Machine-learning estimates, not calculations

Within ML-predicted r2SCAN+rVV10, cubic NaBr(110) grown on monoclinic BaBiO3(111) is found to have a work of separation per unit area of 0.59 J/m².
Within ML-predicted r2SCAN+rVV10, Rh(001) on Ta-terminated Ta2N(10−11) (remark: this method has passed no lab check, and failed one on pairs that react) is found to have an interface separation energy of 6.02 J/m².
P4/mmm FeNi(101) on Fd-3m LuRh2(111) was studied in ML-predicted r2SCAN+rVV10, where its work of separation per unit area equals 4.36 J/m².
Pnnm Pd2B(110) on Pnna BiNbO4(010) was studied in ML-predicted r2SCAN+rVV10 (remark: this method failed a lab check: work of separation), where its work of separation per unit area equals 0.83 J/m².
Within ML-predicted r2SCAN+rVV10, P63/mmc Zr(0001) on Immm V3B4(112) is found to have a work of separation per unit area of 4.46 J/m².
P63/mmc AgCoO2(10-10) on Fm-3m PbS(110) was studied in ML-predicted r2SCAN+rVV10, where its work of separation per unit area equals 0.82 J/m².
hexagonal NiSb(0001) grown on bcc Mo(110) was studied in ML-predicted r2SCAN+rVV10, where its work of separation per unit area equals 4.11 J/m².
P213 RuSi(100) on Fm-3m PbS(100) was studied in ML-predicted r2SCAN+rVV10, where its work of separation per unit area equals 1.38 J/m².